Surrogate-model predictions for real and hypothetical materials

Task: estimate the ML-r²SCAN with HSE06 band edges result for chromium replacing niobium (Cr_Nb) in BaNbSbO₆ (space group P-31c) (in the growth that favours it most) (remark: further charges may be stable).
Answer: formation energy with Fermi level in mid gap 0.50 eV

Task: estimate the ML-r²SCAN with HSE06 band edges result for Ho on Ag's site in Ag2BeSnSe4 (space group I-4) (in the growth that favours it most) (remark: further charges may be stable).
Answer: formation energy with Fermi level in mid gap 2.00 eV